Machine-learning estimates, not calculations

diamond cubic Si in Fd-3m, Pt_Si-Si_i pair; ML-estimated HSE06; binding energy (positive if they attract) (Pt_Si(0) + Si_i(0) → Pt_Si–Si_i(0)) 2.51 eV